# Values estimated by a neural network for materials that may not exist (not first-principles results)

At the ML-DFT-HSE06 level, the Sc1 Se3 Tl1(11-26) surface [R3m] (from the bulk band edges) shows an EA of 4.57 eV.

According to ML-DFT-r2SCAN, K1 Rh1 Se2 [R-3m] (evaluated at temperature T = 300 K) has a Cv-weighted anharmonic phonon linewidth as % of frequency of 0.94.

According to ML-r²SCAN+rVV10, Cu1 S1 Se2 [I4mm] has a reflectivity for light of wavelength 450 nm of 38.2 %.

According to ML-r²SCAN+U, Mn2AlFeCoPdO10 [R-3] has an elastic stiffness C12 of 151 GPa.

According to ML-DFT-r2SCAN, Mg2VAu9 [P-3m1] has a maximum spin moment within an atomic sphere of 2.57 Bohr magnetons.

At the ML-r²SCAN with HSE06's shift level, amorphous In95As5 oxide (remark: a learned potential made the glass; this method failed a lab check) shows a n at 633 nm of 2.142.

According to ML-DFT-r2SCAN, C4 Nb3 Re1 [Pm] has a cohesive energy with SOC of 7.50 eV/atom.

At the ML-r²SCAN+D4 level, VO2(BrO3) [Pc] shows a V/N of 13.7 Å3/atom.

According to ML-r²SCAN+rVV10 with HSE06 band edges, ZnSe2(100) on a NbRuSb(100) substrate has a conduction-band offset (ZnSe2 minus NbRuSb) of 0.80 eV.

At the ML-DFT-r2SCAN level, Ge2 La2 Sn1 [P4/mbm] shows a phonon zero-point energy EZP of 20.1 meV/atom.

According to ML-DFT-r2SCAN, Fe6 Hf1 Pt3 Ti2 [Imm2] has a smallest principal Drude plasma energy ħω_p of 2.65 eV.

According to ML-r²SCAN+U, a neutral F vacancy (V(F)) in B1 Ca1 F5 [P21/c] (fluorine-rich environment) has a change in total magnetic moment of 0.98 Bohr magnetons.

According to ML-r²SCAN+rVV10, Bi1 Np1 O1 [P4/nmm] has a magnetic polarization J of 0.535 T.

At the ML-DFT-r2SCAN level, Mg4 Nb1 Pt18 Zr1 [P4/mmm] shows a ΔEf with SOC of -0.72 eV/atom.

At the ML-DFT-r2SCAN level, Cu2NiAl [F-43m] shows an imaginary dielectric function ε2 (interband only) at 3 eV of 8.1.

At the ML-DFT-r2SCAN level, As6 Ba3 Ca1 Sn4 [R-3m] shows an elastic stiffness C12 of 27 GPa.

At the ML-DFT-r2SCAN level, Y2RhZn2 [C2/m] shows a largest principal plasma frequency of 3.86 eV.

At the ML-DFT-r2SCAN level, Cs1 In1 O2 [C2/c] (evaluated at temperature T = 300 K) shows a Wigner coherence term as a percentage of total κL of 15.5.

According to ML-DFT-r2SCAN, Co2 Rh1 Zr3 [P4/mmm] has a dip reflectance of 44.0 %.

According to ML-r²SCAN + spin-orbit coupling, Cd2 La1 O2 Pu1 Sb2 [P4mm] has an electronic band gap at the r2SCAN+SOC level of 0.25 eV.

At the ML-r²SCAN+rVV10 with HSE06 band edges level, an Au-for-Te substitution in monoclinic Nb2SiTe4 [P2_1/c] (under the most favorable growth conditions for the defect) (remark: further charges may be stable) shows a formation energy at the VBM for charge state -1 of 1.75 eV.

At the ML-DFT-r2SCAN level, Cd1 Cs2 Te2 [Ibam] shows a non-SOC r2SCAN band gap of 2.52 eV.

According to ML-r²SCAN+U, H5 Mn1 Yb1 [C2/c] has a c-axis hole effective mass of 6.0 m_e.

According to ML-DFT-r2SCAN, Ag15 Ca2 Li2 [R-3m] has a volume-normalized absorption cross section of a small nanosphere in water (400–700 nm) of 42.5 μm²/μm³.

According to ML-DFT-r2SCAN, In2MnNi2Ga [Cmcm] has a magnetic energy difference ΔE = E_other − EFM (lowest-energy other order) of -28 meV per magnetic atom.

At the ML-DFT-r2SCAN level, Ta2P [Pnma] shows an elastic stiffness C11 of 370 GPa.

According to ML-DFT-r2SCAN, As1 Pt1 Rh1 Ru1 [F-43m] has a fractional change in magnetic moment per fractional change in volume of 4.53.

At the ML-DFT-r2SCAN level, Ac4Cd3In5 [P3m1] shows an electronic DOS g(EF) of 0.302 per eV per atom.

At the ML-r²SCAN+U level, F1 Fe1 O4 Te1 [C2/c] shows an elastic stiffness C12 of 30 GPa.

At the ML-DFT-r2SCAN level, Au2 Ge3 La1 [I4/mmm] shows a resistivity–mean free path product along the worst axis of 45.8 ×10⁻¹⁶ Ω m².

At the ML-DFT-r2SCAN level, ordered Ta2Si0.5Ge0.5 [P63cm] shows a reflectivity for light of wavelength 550 nm of 53.0 %.

According to ML-r²SCAN shifted to the HSE06 gap, As3 Ca3 V1 [Fdd2] has an optical birefringence (λ → ∞) of 0.31.